Surrogate-model predictions

Calculations on Ta migration by the vacancy mechanism in Si in Fd-3m (diamond-cubic, on Si's site, paired with a vacancy of Si, charge -1) with surrogate HSE06 yield a migration barrier of 2.34 eV.
With estimated r2SCAN, we obtain for Sc<sub>i</sub> diffusion in zircon-type HfSiO<sub>4</sub> (singly positive) a migration barrier of 0.27 eV.
With ML-estimated r2SCAN, we obtain for Lu<sub>i</sub> diffusion in ordered ferroelectric Hf<sub>0.5</sub>Zr<sub>0.5</sub>O<sub>2</sub> (triply positive) a migration barrier of 2.31 eV.
With surrogate r2SCAN, we obtain for Zn-vacancy-assisted migration of Zn-site Si in zinc blende ZnS (net charge 0) a migration barrier of 2.11 eV.
Calculations on Si<sub>i</sub> diffusion in polar orthorhombic HfO<sub>2</sub> (doubly negative) with ML-predicted HSE06 yield a migration barrier of 1 eV.
Calculations on Hf<sub>i</sub> diffusion in tetragonal ZrO<sub>2</sub> (net charge +4) with ML-r2SCAN yield a migration barrier of 2.56 eV.
With surrogate r2SCAN, we obtain for Al-vacancy-assisted migration of Al-site Cu in fcc Al a migration barrier of 0.77 eV.
With ML-r2SCAN, we obtain for Ca<sub>i</sub> diffusion in 3C-SiC (doubly positive) a migration barrier of 2.26 eV.
Calculations on Hf<sub>i</sub> diffusion in bixbyite In<sub>2</sub>O<sub>3</sub> (doubly positive) with ML-HSE06 yield a migration barrier of 1.92 eV.
Calculations on N-vacancy-assisted migration of N-site Ag in WC-type TaN with ML-r2SCAN yield a migration barrier of 4.34 eV.
Calculations on Ni<sub>i</sub> diffusion in zinc blende BAs (doubly positive) with ML-r2SCAN yield a migration barrier of 1.82 eV.
Calculations on Se migration by the vacancy mechanism in CdTe in F-43m (zinc-blende, on Te's site, paired with a vacancy of Te, charge 0) with estimated r2SCAN yield a migration barrier of 1.66 eV.
With ML-r2SCAN, we obtain for C-vacancy-assisted migration of C-site Pd in rock salt TiC a migration barrier of 4.27 eV.
With surrogate r2SCAN, we obtain for Ar<sub>i</sub> diffusion in bixbyite Y<sub>2</sub>O<sub>3</sub> (doubly negative) a migration barrier of 1.61 eV.
Calculations on Ti migration by the interstitial mechanism in InP in F-43m (zinc-blende, charge 0) with ML-estimated HSE06 yield a migration barrier of 1.15 eV.
Calculations on Te<sub>i</sub> diffusion in hexagonal La<sub>2</sub>O<sub>3</sub> (doubly negative) with ML-estimated r2SCAN yield a migration barrier of 0.95 eV.
Calculations on Ga-vacancy-assisted migration of Ga-site La in zinc blende GaP (triply negative) with estimated r2SCAN yield a migration barrier of 2.44 eV.
With ML-estimated HSE06, we obtain for Nb<sub>i</sub> diffusion in fluorite-type CaF<sub>2</sub> (doubly positive) a migration barrier of 2.29 eV.
With ML-r2SCAN, we obtain for H<sub>i</sub> diffusion in α-quartz SiO<sub>2</sub> (singly negative) a migration barrier of 0.75 eV.
Calculations on O-vacancy-assisted migration of O-site As in anatase TiO<sub>2</sub> (singly positive) with ML-r2SCAN yield a migration barrier of 2.17 eV.
With ML-r2SCAN, we obtain for Zr<sub>i</sub> diffusion in zinc blende ZnTe (net charge +4) a migration barrier of 1.66 eV.
Calculations on I<sub>i</sub> diffusion in bulk 2H-MoS<sub>2</sub> (singly positive) with ML-estimated HSE06 yield a migration barrier of 0.7 eV.
Calculations on Ge<sub>i</sub> diffusion in hexagonal BN (singly positive) with ML-r2SCAN yield a migration barrier of 0.3 eV.
With ML-predicted r2SCAN, we obtain for Sb migration by the interstitial mechanism in LiTaO3 in R3c (rhombohedral, charge -1) a migration barrier of 0.76 eV.